Crystal & Symmetry & Case & Method & Electron effective mass [mₑ] \\
\hline
Cs20Li3Cu2Ag5Cl10 & R3m, no. 160 & - & ML-r2SCAN+rVV10 & 0.70 \\
Ag2ZnSiSe4 & P-4 & - & ML-r²SCAN & 0.155 \\
Au3VS4 & P-43m, no. 215 & - & ML-r²SCAN & 3.2 \\
Si9H10O4 & C2/c, no. 15 & - & ML-r2SCAN+rVV10 & 1.96 \\
CdAl3BO7 & C2, no. 5 & - & ML-HSE06 with spin-orbit coupling where it matters, over all directions & 0.46 \\
Ga8BC8P & P3m1, no. 156 & carriers: electrons & ML-HSE06 with spin-orbit coupling where it matters, over all directions & 0.32 \\
Bi2S2Se & R-3m, no. 166 & - & ML-r2SCAN+rVV10 & 0.196 \\
TlLiSeCl6 & P312, no. 149 & - & ML-r2SCAN+rVV10 & 1.19 \\